formula & method & remark & electron barrier height [eV] \\
\hline
Ni4B3 on H-terminated diamond(110) & ML-r2SCAN with HSE06 band edges & this method failed a lab check & 4.87 \\
Mg2La on c-BN(110) & ML-r2SCAN with HSE06 band edges & this method failed a lab check & 2.54 \\
LaSe on Ge(111) & ML-r2SCAN with HSE06 band edges & this method failed a lab check & 0.59 \\
ScFe2 on GaAs(110) & ML-r2SCAN with HSE06 band edges & this method failed a lab check & 0.40 \\
Mo3Ge on Ge(001) & ML-r2SCAN with HSE06 band edges & this method failed a lab check & 0.61 \\
PdGa5 on Ga2AsSb(001) & ML-r2SCAN with HSE06 band edges & this method failed a lab check & 0.21 \\
PdZn on GaP(001) & ML-r2SCAN with HSE06 band edges & this method failed a lab check & 1.27 \\
Ni2In3 on Si(001), with segregated As & ML-r2SCAN with HSE06 band edges & this method failed a lab check & 0.44 \\
Mn3GaC on GaN(000-1) & ML-r2SCAN with HSE06 band edges & this method failed a lab check & 0.76 \\
RhBi on BP(001) & ML-r2SCAN with HSE06 band edges & this method failed a lab check & 1.37 \\
NbH2 on CdTe(001) & ML-r2SCAN with HSE06 band edges & this method failed a lab check & 0.28 \\
MoNi3 on GaN(0001) & ML-r2SCAN with HSE06 band edges & this method failed a lab check & 1.01 \\
Ru2B3 on β-Ga2O3(010) & ML-r2SCAN with HSE06 band edges & this method failed a lab check & 0.46 \\
V3Sn on ZnO(0001) & ML-r2SCAN with HSE06 band edges & this method failed a lab check & -0.72 \\
V2AlC on InGaAs2(001) & ML-r2SCAN with HSE06 band edges & this method failed a lab check & -0.18 \\
TiNi2Ga on BeTe(110) & ML-r2SCAN with HSE06 band edges & this method failed a lab check & 1.64 \\